Compound  Theory  Remark  Electron injection barrier [eV]
film of Ca₅Ag₃ on AlGaN₂(0001̄)  ML-r2SCAN with HSE06 band edges  this method failed a lab check  2.00
Lu3Si5 on diamond(110)  ML-r2SCAN with HSE06 band edges  this method failed a lab check  4.30